# A fitted model's guesses for known or invented materials

formula	symmetry	method	cohesion energy calculated with SO coupling [eV per atom]
Ba3MgNi4Pd2	#121	ML-r2SCAN	3.51